{"compound": "Y₂₄As₂O₄₁", "space_group": "P222", "system": "(001)-oriented surface", "method": "ML-r²SCAN", "surface energy [J/m^2]": 1.21}
{"compound": "C₁₂H₂₄CdCl₆N₄O₂", "space_group": "P1̄", "system": "(010)-oriented surface", "method": "ML-r2SCAN+rVV10", "surface energy [J/m^2]": 0.19}
{"compound": "V₆Ru₃CS₂O₂", "space_group": "R3m", "system": "(112̄0)-oriented surface", "method": "ML-r²SCAN", "surface energy [J/m^2]": 1.85}
{"compound": "Y₁₁GaAl₁₂N₂₄", "space_group": "Pm", "system": "(010)-oriented surface", "method": "ML-r²SCAN", "surface energy [J/m^2]": 1.64}
{"compound": "Y₂Co₃Ge", "space_group": "P6₃/mmc", "system": "(112̄8)-oriented surface", "method": "ML-r²SCAN", "surface energy [J/m^2]": 1.48}
{"compound": "CdSeO₃", "space_group": "Pnma", "system": "(011)-oriented surface", "method": "ML-r²SCAN", "surface energy [J/m^2]": 0.45}
{"compound": "YPd₅Al₂", "space_group": "I4/mmm", "system": "(100)-oriented surface", "method": "ML-r²SCAN", "surface energy [J/m^2]": 1.62}
{"compound": "CaAl2Se4", "space_group": "Fddd", "system": "(100) surface", "method": "ML-r²SCAN", "surface energy [J/m^2]": 0.37}
{"compound": "HfNb₂Mo", "space_group": "Immm", "system": "(103)-oriented surface", "method": "ML-r²SCAN", "surface energy [J/m^2]": 2.43}
{"compound": "Rb₂BaO₂", "space_group": "Ibam", "system": "(100)-oriented surface", "method": "ML-r2SCAN+rVV10", "surface energy [J/m^2]": 0.33}
{"compound": "Y7Ti2Zn6Si2Ge2", "space_group": "Pmm2", "system": "(112) surface", "method": "ML-GGA-PBEsol", "surface energy [J/m^2]": 1.42}
{"compound": "SnSi2O6", "space_group": "P-31m", "system": "(10-11) surface", "method": "ML-r²SCAN", "surface energy [J/m^2]": 1.51}
{"compound": "Cs₄MnBr₆", "space_group": "R3̄c", "system": "(055̄4)-oriented surface", "method": "ML-r²SCAN", "surface energy [J/m^2]": 0.16}
{"compound": "DyPd₄Si₃", "space_group": "P4/mmm", "system": "(103)-oriented surface", "method": "ML-r²SCAN", "surface energy [J/m^2]": 1.33}
{"compound": "Zr₃Ge₂As", "space_group": "I4̄m2", "system": "(211)-oriented surface", "method": "ML-r2SCAN+rVV10", "surface energy [J/m^2]": 1.60}
{"compound": "Sr₂CaMg₄Zn₂N₆", "space_group": "Cm", "system": "(401̄)-oriented surface", "method": "ML-r²SCAN", "surface energy [J/m^2]": 1.08}
{"compound": "Sc3Si", "space_group": "P6322", "system": "(10-10) surface", "method": "ML-r²SCAN", "surface energy [J/m^2]": 1.36}
{"compound": "NiZr(BO₃)₂", "space_group": "R3̄", "system": "(101̄4)-oriented surface", "method": "ML-r2SCAN+U", "surface energy [J/m^2]": 0.96}
{"compound": "orthorhombic BaCu₂Se₂", "system": "(201)-oriented surface", "method": "ML-r²SCAN", "surface energy [J/m^2]": 0.52}
{"compound": "Cs₂PbZnO₄", "space_group": "Pbam", "system": "(010)-oriented surface", "method": "ML-r²SCAN", "surface energy [J/m^2]": 0.31}
{"compound": "AgNi₂S₄", "space_group": "Fd3̄m", "system": "(110)-oriented surface", "method": "ML-r²SCAN", "surface energy [J/m^2]": 0.70}
{"compound": "Nb₇Pd₆", "space_group": "R3̄m", "system": "(011̄2)-oriented surface", "method": "ML-r²SCAN", "surface energy [J/m^2]": 2.18}
{"compound": "SrLa₈Zr₇C₁₆", "space_group": "P1̄", "system": "(031̄)-oriented surface", "method": "ML-r²SCAN", "surface energy [J/m^2]": 0.98}
{"compound": "Fe3In", "space_group": "Pm-3m", "system": "(110) surface", "method": "ML-r²SCAN", "surface energy [J/m^2]": 1.66}
{"compound": "Ta₂MnB", "space_group": "I4/mmm", "system": "(105)-oriented surface", "method": "ML-r²SCAN", "surface energy [J/m^2]": 3.08}
{"compound": "ZrTi₄Se₈", "space_group": "R3̄m", "system": "(101̄7)-oriented surface", "method": "ML-r²SCAN", "surface energy [J/m^2]": 0.46}
{"compound": "PaTa₂Cl₆", "space_group": "P1̄", "system": "(010)-oriented surface", "method": "ML-r2SCAN+rVV10", "surface energy [J/m^2]": 0.20}
{"compound": "Li16Mg9Pb2O21", "space_group": "Imm2", "system": "(010) surface", "method": "ML-r²SCAN", "surface energy [J/m^2]": 0.89}
{"compound": "CsSrGaSe3", "space_group": "Cmcm", "system": "(310) surface", "method": "ML-r2SCAN+rVV10", "surface energy [J/m^2]": 0.38}
{"compound": "Mg₄Cd₂Ge₅Te₁₁", "space_group": "Pmmm", "system": "(111)-oriented surface", "method": "ML-r²SCAN", "surface energy [J/m^2]": 0.28}
{"compound": "In₄GaAs₅", "space_group": "R3m", "system": "(112̄0)-oriented surface", "method": "ML-r2SCAN+rVV10", "surface energy [J/m^2]": 0.67}
{"compound": "Mn3Al4Tc9Au2", "space_group": "R-3m", "system": "(10-11) surface", "method": "ML-r²SCAN", "surface energy [J/m^2]": 2.25}